Learned estimates of DFT results (not simulated directly):

DyAu3C3 (space group No. 187)
functional: ML-r2SCAN+rVV10
remark: 4f moments left out
total magnetic moment per atom: 0.000 μ_B/atom

NaLiCu2O4 (space group Cm)
functional: ML-HSE06
birefringence: 0.909

Mg10AlGa (space group No. 65)
functional: ML-r2SCAN
DOS at EF with SOC: 0.378 per eV per atom

InZrN (space group No. 129)
functional: ML-r2SCAN
interband ε2 at 3 eV: 10.1

Ba2SnSe3F2 (space group No. 62)
functional: ML-r2SCAN
IR intensity of the most intense mode: 343 km/mol

GdNbSiN4 (space group Fddd)
functional: ML-r2SCAN
C33: 310 GPa

ScMnAl2Sn15 (space group No. 139)
functional: ML-r2SCAN
density: 6.57 g/cc

LuTaO4 (space group I41/amd)
functional: ML-r2SCAN
CB1–CB2 separation: 0.19 eV

ScAgCu4 (space group No. 216)
functional: ML-r2SCAN
reflection dip wavelength λ_dip: 532 nm

GdNiRuP2 (space group No. 47)
functional: ML-r2SCAN
FM stabilisation energy against the most favourable competing order: -5 meV per magnetic atom

BaCuP2O7 (space group No. 14)
functional: ML-r2SCAN shifted to the HSE06 gap
589 nm refractive index: 1.67

LaPd2Ni2Zn (space group No. 187)
functional: ML-r2SCAN
width of the hyperbolic frequency range: 0.000 eV

BaCoF4 (space group No. 141)
functional: ML-r2SCAN+U
magnon bandwidth: 0.99 meV

BeSrF4 (space group Cmc21)
functional: ML-PBEsol+U
C44: 22.0 GPa

NaTmF4 (space group No. 143)
functional: ML-r2SCAN shifted to the HSE06 gap
theoretical maximum power conversion efficiency of a 0.5 μm thick solar cell from direct absorption: 0.0 %

Sr3Cu2O7 (space group No. 139)
functional: ML-r2SCAN
density: 5.66 g/cc

Ag2Bi2OS4F (space group No. 115)
functional: ML-r2SCAN
reflectance at the dip: 21.1 %

YSb(100) (Fm-3m) on Nb3Ge(100) (Pm-3n)
functional: ML-r2SCAN+rVV10
shortest interatomic distance across the interface: 2.77 angstrom

NbIr3In2 (space group P2/m)
functional: ML-r2SCAN
reflection dip wavelength λ_dip: 498 nm

Sc8Ge3AsSe4 (space group No. 166)
functional: ML-r2SCAN
650 nm reflectance: 42.3 %

Cs3La2Co6H2S11 (space group No. 1)
functional: ML-r2SCAN
electronic band gap at the r2SCAN level without SOC: 0.50 eV

Tl3MnO4 (space group No. 42)
functional: ML-r2SCAN+U
Weiss temperature: 0 K

CuHgZnBr5 (space group No. 89)
functional: ML-r2SCAN+rVV10 shifted to the HSE06 gap
νd: 8.9

GaCuP (space group No. 189)
functional: ML-r2SCAN
electron spin polarisation at εF: 3 %

BaCuSn2 (space group Cmcm)
functional: ML-r2SCAN
bulk modulus of elasticity: 51 GPa

Be32NiTe32 (space group No. 160)
functional: ML-r2SCAN
Debye temperature (ΘD): 329 K

CsBaLa2Ag3Se6 (space group No. 2)
functional: ML-r2SCAN with spin–orbit coupling
r2SCAN-calculated gap including spin-orbit effects: 1.84 eV

C12H25NO13 (space group No. 1)
functional: ML-DD-r2SCANH with spin-orbit coupling
energy by which the lowest direct gap exceeds the band gap with the DD-r2SCANH functional: 0.036 eV

RaMnH9 (space group P63/mmc), at 300 K
functional: ML-r2SCAN
isochoric volumetric heat capacity: 1.69 MJ/(m³ K)

Zn2Be5O7 (space group No. 5)
functional: ML-r2SCAN and HSE06
IR intensity of the most intense mode: 1816 km/mol

Ba4PSi3 (space group No. 25)
functional: ML-r2SCAN
B/G: 1.66

Ag2HgPbS4 (space group Pmn21)
functional: ML-HSE06
index of refraction: 2.83